Estimates for ideal, clean interfaces

hexagonal ruthenium(10$\bar{1}$0)/tetragonal Nb$_{4}$O$_{5}$(101) stack by ML-r²SCAN+rVV10 => work of separation 2.92 J/m²
orthorhombic ruthenium diarsenide (001)/6H silicon carbide (0001)B stack by ML-r²SCAN+rVV10 => work of separation 3.43 J/m²